Surrogate-model predictions

| Crystal | Space group | System | Method | Remark | Result |
|---|---|---|---|---|---|
| 2H-WSe2 | P63/mmc | complex of the Cl-on-Se substitution and Lu at a site normally held by W at nearest-neighbour separation | ML-predicted HSE06 | shallow levels aren't counted | transition level for 0/-1 relative to the VBM 0.37 eV |
| HfZrO4 | Pc | first-neighbour pair formed by B substituting for Zr and Zn at a site normally held by Hf, an ordered alloy | surrogate HSE06 | shallow levels aren't counted | location of ε(+2/+1) above the valence band edge 0.36 eV |
| α-quartz SiO2 | - | Te_O-Cu_i complex | estimated HSE06 | shallow levels aren't counted | +1/-1 charge-state transition energy above the VBM 5.63 eV |
| theta-Al2O3 | C2/m | Li on Al's site next to S on O's site | surrogate HSE06 | shallow levels aren't counted | position of the +4/+3 level above the VBM 0.72 eV |
| 4H-SiC | - | complex of S on the C site and a Be atom at an interstitial site | ML-estimated HSE06 | shallow levels aren't counted | E(+1/0) − E_VBM 2.62 eV |
| anatase (TiO2) | - | Fe on Ti's site next to Mo on Ti's site | estimated HSE06 | shallow levels aren't counted | +1/0 level relative to the VBM 2.97 eV |
| monoclinic HfO2 | - | boron substituting for hafnium next to a calcium atom occupying a hafnium site | ML-predicted HSE06 | shallow levels aren't counted | +1/0 charge-state transition energy above the VBM 0.7 eV |
| hafnon (HfSiO4) | - | interstitial Cl adjacent to Y substituting for Hf | ML-predicted HSE06 | shallow levels aren't counted | transition level for 0/-1 relative to the VBM 3.69 eV |